Surrogate-model predictions

Compound & Method & Remark & Result \\
\hline
Sr$_2$Sn(001) (Pnma)/MgSe(100) (Fm-3m) stack & ML-predicted r²SCAN+rVV10 & - & separation work 0.65 J m⁻² \\
Ti$_2$O(01-11) (P-3m1)/InGaN$_2$(100) (Pmc2$_1$) [wurtzite (11-20)] stack & ML-predicted r²SCAN+rVV10 & this method failed a lab check: work of separation & separation work 3.37 J m⁻² \\
I41md NbAs(101) on P-6m2 WC(10-11) & ML-predicted r²SCAN+rVV10 & - & separation work 3.7 J m⁻² \\
Hf$_2$S(0001) (P6$_3$/mmc)/HfIr$_3$(100) (Pm-3m) stack & ML-predicted r²SCAN+rVV10 & - & separation work 6.67 J m⁻² \\
Au(001) on SrVO3(110) (cubic perovskite structure) & ML-predicted r²SCAN+rVV10 & this method has passed no lab check, and failed one on pairs that react & ideal work of separation (W$_{sep}$) 0.85 J m⁻² \\
Mg(0001) (P6$_3$/mmc)/RbN$_3$(100) (I4/mcm) stack & ML-predicted r²SCAN+rVV10 & this method failed a lab check: work of separation & separation work 0.44 J m⁻² \\
ScAl$_3$N$_4$(010) (Cm) [wurtzite (11-20)]/CaNb$_2$O$_4$(010) (Pbcm) stack & ML-predicted r²SCAN+rVV10 & - & separation work 1.46 J m⁻² \\
Os(0001) coating on BaO(001) (rock salt type) & ML-predicted r²SCAN+rVV10 & this method failed a lab check: a work of adhesion's change between two substrates & ideal work of separation (W$_{sep}$) 0.86 J m⁻² \\
V(100) (Im-3m)/Hf$_2$Si(001) (I4/mcm) stack & ML-predicted r²SCAN+rVV10 & - & separation work 4.19 J m⁻² \\
ZrSi$_2$(001) (Cmcm)/Sr$_3$SnO(100) (Pm-3m) stack & ML-predicted r²SCAN+rVV10 & - & separation work 1.47 J m⁻² \\
GaN(10-10) (P6$_3$mc)/CsCuO(100) (Cmcm) stack & ML-predicted r²SCAN+rVV10 & - & separation work 0.97 J m⁻² \\
cubic ScS(100)/rhombohedral BaSnF6(01-12) junction & ML-predicted r²SCAN+rVV10 & this method failed a lab check: work of separation & separation work 1.46 J m⁻² \\
PbS(111) (Fm-3m)/HfSe$_2$(0001) (P-3m1) stack & ML-predicted r²SCAN+rVV10 & - & separation work 0.24 J m⁻² \\
Pnma Sn2S3(101) on Pnma Sb2S3(101) & ML-predicted r²SCAN+rVV10 & - & separation work 0.33 J m⁻² \\
Pbcn Mo2C(010) on P4/mmm FePt(001) & ML-predicted r²SCAN+rVV10 & - & separation work 4.67 J m⁻² \\
YIr$_2$(110) (Fd-3m)/Si(100) (Fd-3m) stack & ML-predicted r²SCAN+rVV10 & this method failed a lab check: work of separation & separation work 4.13 J m⁻² \\
MgAl$_2$O$_4$(110) (Fd-3m)/NdScO$_3$(001) (Pnma) stack & ML-predicted r²SCAN+rVV10 & - & separation work 2.81 J m⁻² \\
Sb(0001) on TiSi2(010) (C49 structure) & ML-predicted r²SCAN+rVV10 & this method has passed no lab check, and failed one on pairs that react & ideal work of separation (W$_{sep}$) 0.96 J m⁻² \\
Pt$_3$Sn(111) coating on Li-ended LiAlO$_2$(101) (γ-LiAlO2 type) & ML-predicted r²SCAN+rVV10 & this method failed a lab check: a work of adhesion's change between two substrates & ideal work of separation (W$_{sep}$) 0.76 J m⁻² \\
LiGa(110) (Fd-3m)/Ta$_2$Se$_3$(10-1) (P2$_1$/m) stack & ML-predicted r²SCAN+rVV10 & - & separation work 0.63 J m⁻² \\
Cmcm DyCl3(001) on Pm-3m SrTiO3(100) & ML-predicted r²SCAN+rVV10 & - & separation work 0.41 J m⁻² \\
Fd-3m YPt2(111) on Fd-3m NdMg2(111) & ML-predicted r²SCAN+rVV10 & - & separation work 3.15 J m⁻² \\
GdScO$_3$(100) (Pnma)/AgI(110) (F-43m) stack & ML-predicted r²SCAN+rVV10 & - & separation work 0.46 J m⁻² \\
V(100) (Im-3m)/IrAs$_3$(100) (Im-3) stack & ML-predicted r²SCAN+rVV10 & this method failed a lab check: work of separation & separation work 4.06 J m⁻² \\